Provenance: each value below was estimated by a machine-learned model emulating the named method, and none was calculated or measured. Some random noise has been added.

The binding energy E$_b$ (neutral pair from neutral constituents, positive means attraction) that estimated HSE assigns to V$_{\mathrm{N}}$-Ni$_{\mathrm{i}}$ in wurtzite gallium nitride (P6$_3$mc) is 3.2 eV.
With the estimated HSE functional, the binding energy (positive if they attract) (between neutral defects) for the (Nb_Sn + Sr_Sn) complex in rutile SnO2 works out to 3.4 eV.
Applied to an interstitial zirconium atom held at a vacancy whose nearest neighbours include one Al in Si, estimated HSE gives the interstitial binding energy (relative to the existing neutral cluster and a distant neutral interstitial, positive if bound) as 2.42 eV.
For Nb3Pt on Si (110) with sulfur on the Si sublattice at the interface (remark: an idealized interface), we find the estimated r²SCAN minimum segregation energy (interface minus semiconductor interior, at the most favourable site) to be -2.7 eV.
Applied to Mo3Si on Ge (110) with the arsenic-on-Ge substitution at the interface (remark: an idealized interface), estimated r²SCAN gives the segregation energy per atom (most stable interface position minus a position inside the semiconductor) as about -1.2 eV.
Property: pairing energy for neutral pair from neutral constituents (energy released on pairing); system: a pair made of Y at the Ce position and Pd at the Ce position in ceria (CeO2); estimated HSE value: 0.32 eV.
Within the estimated HSE approximation, the binding energy of the complex (positive = bound) for neutral pair from neutral constituents for Cu on Sc's site next to P on O's site in cubic Sc2O3 (Ia-3) takes the value 2.5 eV.
